Output of a DFT surrogate for materials that may not exist (not first-principles results).

We ran ML-r2SCAN with HSE06 band edges on the ScSb/Si(111) interface, with P segregated at the interface (remark: this method failed a lab check) and found that its electron barrier is 0.24 eV.
When the ScP/SiGe(001) interface is calculated with ML-r2SCAN with HSE06 band edges (remark: this method failed a lab check), the electron barrier is 0.45 eV.
We ran ML-r2SCAN with HSE06 band edges on the Sc3CoC4/H-terminated diamond(111) interface (remark: this method failed a lab check) and found that its electron barrier is 4.56 eV.
When the TiGa3/AlGaN2(000-1) interface is calculated with ML-r2SCAN with HSE06 band edges (remark: this method failed a lab check), the electron barrier is 1.33 eV.
We ran ML-r2SCAN with HSE06 band edges on the Y5Sn3/Ge(001) interface (remark: this method failed a lab check) and found that its electron barrier is 0.30 eV.
We ran ML-r2SCAN with HSE06 band edges on the TiNi2Ga/6H-SiC(000-1) interface (remark: this method failed a lab check) and found that its electron barrier is 1.04 eV.
We ran ML-r2SCAN with HSE06 band edges on the Mo3S4/ZnO(0001) interface (remark: this method failed a lab check) and found that its electron barrier is -0.49 eV.
When the Ru2B3/H-terminated diamond(110) interface is calculated with ML-r2SCAN with HSE06 band edges (remark: this method failed a lab check), the electron barrier is 4.82 eV.
When the MoSi2/ZnO(000-1) interface is calculated with ML-r2SCAN with HSE06 band edges (remark: this method failed a lab check), the electron barrier is 0.04 eV.
We ran ML-r2SCAN with HSE06 band edges on the RuO2/α-Ga2O3(0001) interface (remark: this method failed a lab check) and found that its electron barrier is 2.51 eV.
We ran ML-r2SCAN with HSE06 band edges on the VB2/AlGaAs2(001) interface (remark: this method failed a lab check) and found that its electron barrier is 0.86 eV.
We ran ML-r2SCAN with HSE06 band edges on the Nb2Se3/AlGaN2(0001) interface (remark: this method failed a lab check) and found that its electron barrier is 0.93 eV.
When the YPt2/4H-SiC(000-1) interface is calculated with ML-r2SCAN with HSE06 band edges (remark: this method failed a lab check), the electron barrier is 1.08 eV.
When Nb3Pt on Si(001), with segregated Au is calculated with ML-r2SCAN with HSE06 band edges (remark: this method failed a lab check), the electron barrier is 0.47 eV.
When the ScZn12/AlGaSb2(001) interface is calculated with ML-r2SCAN with HSE06 band edges (remark: this method failed a lab check), the electron barrier is 0.38 eV.
When ZrOs on InAlAs2(001) is calculated with ML-r2SCAN with HSE06 band edges (remark: this method failed a lab check), the electron barrier is 0.45 eV.
We ran ML-r2SCAN with HSE06 band edges on CaSi2 on GaSb(110) (remark: this method failed a lab check) and found that its electron barrier is 0.31 eV.
We ran ML-r2SCAN with HSE06 band edges on the Ru2B3/AlGaN2(000-1) interface (remark: this method failed a lab check) and found that its electron barrier is 1.55 eV.
We ran ML-r2SCAN with HSE06 band edges on the NbAu2/AlGaN2(0001) interface (remark: this method failed a lab check) and found that its electron barrier is 1.21 eV.
When the Ta2Se/ZnO(0001) interface is calculated with ML-r2SCAN with HSE06 band edges (remark: this method failed a lab check), the electron barrier is -0.68 eV.
We ran ML-r2SCAN with HSE06 band edges on the Re2P/AlGaN2(0001) interface (remark: this method failed a lab check) and found that its electron barrier is 1.55 eV.
We ran ML-r2SCAN with HSE06 band edges on the WB2/6H-SiC(0001) interface (remark: this method failed a lab check) and found that its electron barrier is 0.69 eV.
When the WB/Si(001) interface, with Ga segregated at the interface is calculated with ML-r2SCAN with HSE06 band edges (remark: this method failed a lab check), the electron barrier is 0.62 eV.
We ran ML-r2SCAN with HSE06 band edges on the ZrH/AlGaN2(0001) interface (remark: this method failed a lab check) and found that its electron barrier is 1.03 eV.